Approximate values from a learned model for known or invented materials (not calculations).

Task: estimate the ML-r2SCAN meta-GGA result for the palladium silicide–AlGaAs2(001) interface.
Answer: interface energy 1.0 J/m^2

Task: estimate the ML-r2SCAN meta-GGA result for the ScNi2Ga–silicon(111) interface, with Ge segregated at the interface.
Answer: interface energy -0.2 J/m^2

Task: estimate the ML-r2SCAN meta-GGA result for the vanadium nitride–AlGaAs2(001) interface.
Answer: interface energy 0.8 J/m^2

Q: What does ML-r2SCAN meta-GGA give for the YSn3–beryllium telluride (001) interface?
A: The interface energy is -0.3 J/m^2.

Task: estimate the ML-r2SCAN meta-GGA result for the ScIr–β-Ga2O3(001) interface.
Answer: interface energy -1.6 J/m^2

Task: estimate the ML-r2SCAN meta-GGA result for the molybdenum mononitride–6H-SiC(000-1) interface.
Answer: interface energy -2.8 J/m^2

Task: estimate the ML-r2SCAN meta-GGA result for the Ta3Sn–4H-SiC(000-1) interface.
Answer: interface energy 1.5 J/m^2

Q: What does ML-r2SCAN meta-GGA give for Ti2AlN on BP(110)?
A: The interface energy is -0.2 J/m^2.

Q: What does ML-r2SCAN meta-GGA give for the HfSn–InAlAs2(110) interface?
A: The interface energy is 0.4 J/m^2.

Task: estimate the ML-r2SCAN meta-GGA result for HfGa2 on AlN(0001).
Answer: interface energy 2.0 J/m^2

Task: estimate the ML-r2SCAN meta-GGA result for the Cr3Ge–zinc telluride (001) interface.
Answer: interface energy 1.8 J/m^2

Q: What does ML-r2SCAN meta-GGA give for the Mg2La–cadmium telluride (110) interface?
A: The interface energy is -1.3 J/m^2.